formula, symmetry, functional, remark, result
TaNb3Ni2O12, Imm2, ML-r²SCAN, without LO-TO splitting, top zone-centre optical mode 883 1/cm
Fe2GaN, P6_3/mmc, ML-GGA-PBEsol, -, K_0 206 GPa
CrAlPd6, Pm, ML-r²SCAN, -, shear modulus 54 GPa
amorphous Sb51Al49 oxynitride with 28% N, -, ML-r²SCAN, a learned potential made the glass, estimated band gap (tail states included) 2.24 eV
AlGeTaO6, P4_2nm, ML-r²SCAN, -, static k value 19.1
film of MoRh3 on InAs(110), -, ML-r²SCAN, -, interface energy per unit area 0.78 J/m^2
"interface of β-Al0.25In0.5Ga1.25O3 with β-Al0.75In0.5Ga0.75O3, (001) orientation, at the in-plane lattice constant of β-Ga2O3", -, an ML model of a dielectric-dependent hybrid + spin-orbit coupling, this method failed a lab check, conduction band offset E_c(β-Al0.75In0.5Ga0.75O3) − E_c(β-Al0.25In0.5Ga1.25O3) 0.24 eV
CuPd(110) on PbWO4(101) (scheelite structure), -, ML-r²SCAN+rVV10 with HSE06 band edges, -, n-type Schottky barrier 2.25 eV